Estimated by a model fitted to DFT

crystal; symmetry; system; theory; remark; result
hexagonal gallium mononitride; -; pair made of substitutional iodine on the nitrogen site and substitutional rhenium on the gallium site; ML-HSE06; shallow levels aren't counted; (5+/4+) charge transition level below the CBM 3.04 eV
bixbyite diindium trioxide; -; pair made of substitutional calcium on the indium site and substitutional titanium on the indium site; ML-estimated HSE06; shallow levels aren't counted; (+/0) charge transition level below the CBM 2.23 eV
monoclinic hafnium(IV) oxide; -; pair made of substitutional barium on the hafnium site and substitutional phosphorus on the oxygen site; ML-estimated HSE06; shallow levels aren't counted; (3+/+) charge transition level below the CBM 3.11 eV
cubic indium monophosphide; F-43m; pair made of substitutional oxygen on the phosphorus site and a missing indium atom; ML-predicted HSE06; shallow levels aren't counted; (-/2-) charge transition level below the CBM 0.59 eV
cubic BAs; F-43m; La on B's site next to a vacancy of As; ML-predicted HSE06; shallow levels aren't counted; (+/0) charge transition level below the CBM 1.18 eV
4H-carborundum; -; pair made of substitutional strontium on the carbon site and the cobalt interstitial; estimated HSE06; shallow levels aren't counted; (0/-) charge transition level below the CBM 1.03 eV
A-lanthanum sesquioxide; -; pair made of substitutional tungsten on the lanthanum site and a missing oxygen atom; ML-predicted HSE06; shallow levels aren't counted; (0/-) charge transition level below the CBM 1 eV
monoclinic gallium sesquioxide; -; pair made of substitutional iron on the gallium site and substitutional sodium on the gallium site; ML-predicted HSE06; shallow levels aren't counted; (0/-) charge transition level below the CBM 3.05 eV
carbon; Fd-3m; pair made of germanium at a substitutional site and zinc at a substitutional site; ML-estimated HSE06; shallow levels aren't counted; (0/-) charge transition level below the CBM 1.43 eV
rhombohedral lanthanum aluminium oxide; -; pair made of substitutional arsenic on the lanthanum site and the copper interstitial; estimated HSE06; shallow levels aren't counted; (3+/2+) charge transition level below the CBM 3.26 eV
cubic scandium sesquioxide; Ia-3; pair made of substitutional carbon on the oxygen site and substitutional zirconium on the scandium site; ML-estimated HSE06; shallow levels aren't counted; (7+/5+) charge transition level below the CBM 3.8 eV
ordered Hf0.5Zr0.5O2; Pc; pair made of substitutional barium on the hafnium site and substitutional lanthanum on the zirconium site, alloy in an ordered configuration; ML-predicted HSE06; shallow levels aren't counted; (+/0) charge transition level below the CBM 4.94 eV
diamond cubic elemental silicon; Fd-3m; pair made of gold at a substitutional site and the copper interstitial; surrogate HSE06; shallow levels aren't counted; (+/0) charge transition level below the CBM 0.83 eV
argutite (germanium(IV) oxide); -; pair made of substitutional nitrogen on the oxygen site and substitutional sulfur on the oxygen site; surrogate HSE06; shallow levels aren't counted; (+/0) charge transition level below the CBM 1.93 eV
sphalerite zinc monoselenide; -; pair made of substitutional indium on the zinc site and a missing zinc atom; ML-HSE06; shallow levels aren't counted; (+/0) charge transition level below the CBM 2.08 eV
c-boron nitride; -; pair made of substitutional magnesium on the boron site and the vanadium interstitial; surrogate HSE06; shallow levels aren't counted; (2+/+) charge transition level below the CBM 3.76 eV